Within ML-r2SCAN+rVV10, single-layer GaSe contacted by Sn(101) is found to have a unrelaxed work of separation of 0.28 J/m².
Within ML-r2SCAN+rVV10, single-layer HfSe2 contacted by ZrSiSe is found to have a unrelaxed work of separation of 0.26 J/m².
monolayer BiOI on ZrTe2 was studied in ML-r2SCAN+rVV10, where its unrelaxed work of separation equals 0.22 J/m².
Within ML-r2SCAN+rVV10, single-layer SnSe2 contacted by MoSi2(110) is found to have a unrelaxed work of separation of 2.28 J/m².
single-layer WSSe (S side down) contacted by graphite was studied in ML-r2SCAN+rVV10, where its unrelaxed work of separation equals 0.33 J/m².
Within ML-r2SCAN+rVV10, single-layer MoS2 contacted by RuO2(110) is found to have a unrelaxed work of separation of 0.41 J/m².
Within ML-r2SCAN+rVV10, single-layer ZrNCl contacted by PdBi2 is found to have a unrelaxed work of separation of 0.29 J/m².
Within ML-r2SCAN+rVV10, single-layer HfS2 contacted by As(01-12) is found to have a unrelaxed work of separation of 0.34 J/m².
monolayer PbI2 on HfN(100) was studied in ML-r2SCAN+rVV10, where its unrelaxed work of separation equals 1.74 J/m².
single-layer WSi2N4 contacted by Ga(010) was studied in ML-r2SCAN+rVV10, where its unrelaxed work of separation equals 0.26 J/m².
Within ML-r2SCAN+rVV10, single-layer phosphorene contacted by Pt3Sn(111) is found to have a unrelaxed work of separation of 2.09 J/m².
Within ML-r2SCAN+rVV10, monolayer WSe2 on Ti3C2Cl2 is found to have a unrelaxed work of separation of 0.28 J/m².
Within ML-r2SCAN+rVV10, single-layer MoSSe (Se side down) contacted by TaN(110) is found to have a unrelaxed work of separation of 1.36 J/m².
single-layer BiOI contacted by Ti(10-10) was studied in ML-r2SCAN+rVV10, where its unrelaxed work of separation equals 1.42 J/m².
Within ML-r2SCAN+rVV10, monolayer HfSe2 on Os(10-10) is found to have a unrelaxed work of separation of 1.38 J/m².
Within ML-r2SCAN+rVV10, single-layer WSi2N4 contacted by NbC(100) is found to have a unrelaxed work of separation of 0.43 J/m².
single-layer SnO contacted by CoSi2(110) was studied in ML-r2SCAN+rVV10, where its unrelaxed work of separation equals 1.43 J/m².
monolayer WS2 on VS2 was studied in ML-r2SCAN+rVV10, where its unrelaxed work of separation equals 0.32 J/m².
single-layer MoSi2N4 contacted by Td-MoTe2 was studied in ML-r2SCAN+rVV10, where its unrelaxed work of separation equals 0.27 J/m².
Within ML-r2SCAN+rVV10, single-layer antimonene contacted by Ir(100) is found to have a unrelaxed work of separation of 2.55 J/m².
Within ML-r2SCAN+rVV10, single-layer HfSe2 contacted by Y(0001) is found to have a unrelaxed work of separation of 2.13 J/m².
Within ML-r2SCAN+rVV10, single-layer GaTe contacted by CoSi2(110) is found to have a unrelaxed work of separation of 0.65 J/m².
Within ML-r2SCAN+rVV10, single-layer ZrSe2 contacted by Ta(111) is found to have a unrelaxed work of separation of 2.25 J/m².
Within ML-r2SCAN+rVV10, monolayer ZrNCl on VN(100) is found to have a unrelaxed work of separation of 0.54 J/m².